# Learned estimates of DFT results for materials that may not exist

Task: estimate the ML-r2SCAN+rVV10 result for SbSeI [P3m1].
Answer: bulk modulus 23.3 GPa

Task: estimate the ML-r2SCAN meta-GGA result for Li2Ba3Zr(AsO4)4 [P-1].
Answer: bulk modulus 54 GPa

Q: What does ML-DFT (PBEsol) give for Co1 Hf1 Ni6 Pt1 Rh1 [P4/mmm, tetragonal]?
A: The bulk modulus is 228 GPa.

Task: estimate the ML-r2SCAN meta-GGA result for Ba3 Te7 U1 [Imm2, orthorhombic].
Answer: bulk modulus 30.5 GPa